Estimated by a model fitted to DFT

With ML-predicted HSE, we obtain for vacancy-mediated As diffusion on the O sublattice in θ-aluminium oxide (charge state +1) a migration barrier of 2.91 eV.
Calculations on vacancy-mediated Nb diffusion on the Si sublattice in 3C-silicon carbide (charge state 0) with ML-estimated r²SCAN yield a migration barrier of 4.5 eV.
With ML-estimated r²SCAN, we obtain for interstitial Na diffusion in monoclinic zirconium oxide (charge state +1) a migration barrier of 2.35 eV.
Calculations on vacancy-mediated Ru diffusion on the Si sublattice in diamond-cubic silicon (charge state 0) with estimated r²SCAN yield a migration barrier of 1.89 eV.
With ML-HSE, we obtain for vacancy-mediated Ag diffusion on the La sublattice in hexagonal lanthanum(III) oxide (charge state -5) a migration barrier of 1.35 eV.
Calculations on interstitial I diffusion in zinc-blende ZnTe (charge state -1) with ML-predicted HSE yield a migration barrier of 0.94 eV.
Calculations on interstitial Ge diffusion in wurtzite beryllia (charge state +2) with estimated r²SCAN yield a migration barrier of 1.67 eV.
Calculations on interstitial Mo diffusion in rutile germanium oxide (charge state +4) with surrogate r²SCAN yield a migration barrier of 1.94 eV.